* UMo4N4 (P4/m): ML-r2SCAN spin polarization at the Fermi level 29 %